Machine-learning estimates for materials that may not exist:

compound, space group, system, method, remark, result
CoPt (001) (P4/mmm)/rhodium(III) sulfide (100) (Pbcn), -, -, ML-r²SCAN+rVV10 with HSE06 band edges, this method failed a lab check, electron barrier 0.41 eV
Rb2Te3, Pnma, I on Te's site, ML-DD-RSH-CAM, further charges may be stable, transition level above valence band (+1/0) 0.73 eV